Output of a DFT surrogate for materials that may not exist (not first-principles results)

ML-HSE06 gives C15H18N2O (#1) a predicted band gap of 4.4 eV. ML-HSE06 gives As2 Cu3 O16 Pd2 Zr3 (#2) a predicted band gap of 2.7 eV. ML-HSE06 predicts that Dy1 P1 S4 (#142) (remark: 4f levels left out) has a predicted band gap of 3.2 eV. ML-HSE06 gives YPd6In (Pmm2) a predicted band gap of 0.0 eV. ML-HSE06 predicts that As1 O8 P3 (#17) has a predicted band gap of 6.4 eV. an ML model of an optimally tuned hybrid with spin-orbit coupling predicts that Ge4 Te20 Th1 Tl7 (#140) has a predicted band gap of 0.7 eV. ML-HSE06 predicts that Al1 Te6 Y3 (#36) has a predicted band gap of 1.6 eV. ML-HSE06 predicts that ZnTiO3 (zinc metatitanate) (#14) has a predicted band gap of 4.5 eV. ML-HSE06 predicts that Cs2 Cu2 Np1 Se4 (#58) has a predicted band gap of 1.3 eV. ML-HSE06 gives Ba1 Cu1 F8 Hg2 (#2) a predicted band gap of 4.0 eV. ML-HSE06 predicts that Cr3 Mo2 O16 V2 (#65) has a predicted band gap of 0.1 eV. ML-HSE06 predicts that C12H10Eu2O16 (#2) has a predicted band gap of 2.7 eV. ML-HSE06 gives FeMo4O10 (Pnc2) a predicted band gap of 0.7 eV. ML-HSE06 gives K2 Sr2 Te3 (#166) a predicted band gap of 2.8 eV. ML-HSE06 gives BaLuAgS3 (Cmcm) a predicted band gap of 2.5 eV. ML-HSE06 predicts that Ba3 Cu6 O22 P4 Sr3 (#25) has a predicted band gap of 2.9 eV.